Estimates, from a fitted model

# ML-estimated conduction-band effective mass [m0]; ML-estimated formation enthalpy [eV/atom]
YTeBr: 0.73 -1.83
Ta<sub>6</sub>Fe<sub>2</sub>O<sub>17</sub>: 1.81 -2.85
FeTeBr (P3m1): 1.99 -0.43
Pb<sub>0.98</sub>Eu<sub>0.02</sub>Te: 0.057 -0.39
AgH: 0.496 0.19
InAlMg<sub>2</sub>O<sub>5</sub>: 0.357 -2.84
Al<sub>9</sub>In<sub>3</sub>Ga<sub>2</sub>Ni<sub>6</sub>O<sub>27</sub>: 0.58 -2.52
Cs2CdHgSb2: 0.113 -0.44
CsBeAs (P4/nmm): 0.397 -0.48
antimony monohydride (C2/m, no. 12): 0.259 0.17
Cd<sub>1.45</sub>In<sub>1.045</sub>Fe<sub>0.055</sub>Sn<sub>0.45</sub>O<sub>4</sub>: 0.206 -1.68
InGaCuO<sub>4</sub>: 1.46 -1.72
ordered Al<sub>0.5</sub>Ga<sub>0.5</sub>Sb: 0.102 -0.25
Na3BAs2: 0.95 -0.35
BeSiAs<sub>2</sub>: 0.378 -0.29